# Properties predicted by machine learning for possibly hypothetical materials (not calculations)

TiNi₃/Si(110) interface | ML-r2SCAN with HSE06 band edges (remark: this method failed a lab check) | φBn 0.50 eV
TiRu/AlSb(001) interface | ML-r2SCAN with HSE06 band edges (remark: this method failed a lab check) | φBn 1.07 eV